Rough figures, taken from calculations and perturbed at random.

Result for a pair made of a substitutional F impurity at the O site and a substitutional Zn impurity at the Al site in α-aluminium oxide (R$\bar{3}$c, rhombohedral), approximate DFT-HSE06 level, pair binding energy (neutral defects, positive = bound): about 7.7 eV.
The barrier height for holes going from β-Al$_{0.75}$Ga$_{1.25}$O$_3$ to β-Ga$_2$O$_3$ obtained with approximate dielectric-dependent hybrid with spin–orbit coupling for the junction between β-Ga$_{1.25}$Al$_{0.75}$O$_3$ and β-Ga$_2$O$_3$ (substrate: β-Al$_{0.5}$Ga$_{1.5}$O$_3$(001)) (remark: this method failed a lab check: barrier for holes) is about 0.0 eV.
The approximate r²SCAN+rVV10 with HSE06 band edges value of the barrier height for electrons going from SrS$_2$ to Sr$_3$Sn$_2$O$_7$ for the Sr$_3$Sn$_2$O$_7$ (100)/SrS$_2$ (112) heterojunction is about -0.5 eV.
The approximate DFT-HSE06 functional places the highest transition state energy for dopant hopping for N migration by the vacancy mechanism in AlAs (F-43m, zinc-blende, on As's site, paired with a vacancy of As, charge +1) at about 3.14 eV.
Approximate DFT-HSE06 pair binding energy (neutral defects, positive = bound) for C on O's site next to interstitial F in monoclinic ZrO2 (P21/c) (remark: C_O–F_i(0) can rearrange into a lower defect; the host may rearrange around C_O–F_i(0); C_O–F_i can rearrange into a lower defect; the host may rearrange around F_i(0); F_i can rearrange into a lower defect): about 3.6 eV.
We consider Ta migration by the interstitial mechanism in WSe2 (P63/mmc, bulk 2H, charge 0, unpaired electrons: 5) (remark: If the spin changes on the way, to 1 unpaired electrons, the barrier in r2SCAN could be as low as 1.43 eV; If the spin changes on the way, to 3 unpaired electrons, the barrier in r2SCAN in the smaller cell could be as low as 1.36 eV), for which the approximate DFT-r2SCAN migration energy in the (0 0 1) plane is about 2.02 eV.
